A fitted model's guesses for materials that may not exist (not first-principles results).

compound & symmetry & functional & result \\
\hline
Hg2SiGeP4 & Pna21 & ML-r2SCANh & low-frequency dielectric constant 15 \\
ReBrCl$_{3}$ & C2/m, No. 12 & ML-HSE06 & estimated energy gap 2.0 eV \\